Machine-learning estimates, not calculations

| Crystal | Symmetry | Case | Method | Result |
|---|---|---|---|---|
| ordered Hf0.5Zr0.5O2 | Pc, #7 | hafnium divacancy, an ordered alloy | ML-predicted DFT-HSE06 | pair binding energy for V_{Hf}^4- + V_{Hf}^4- -> (V_{Hf}–V_{Hf})^8- (positive = bound) -1.38 eV |
| theta-alumina | - | Cr at an interstitial site next to Ga at the Al position | ML-estimated DFT-HSE06 | pair binding energy for Ga_{Al}^0 + Cr_{i}^0 -> (Ga_{Al}–Cr_{i})^0 (positive = bound) 0.26 eV |
| zinc-blende gallium arsenide | - | Co at an interstitial site next to Zr at the Ga position | ML-estimated DFT-HSE06 | pair binding energy for neutral defects (positive = bound) 0.04 eV |
| 2H-aluminum nitride | - | Al vacancy next to Mn at the Al position | ML-estimated DFT-HSE06 | pair binding energy for Mn_{Al}^+ + V_{Al}^0 -> (Mn_{Al}–V_{Al})^+ (positive = bound) 0.84 eV |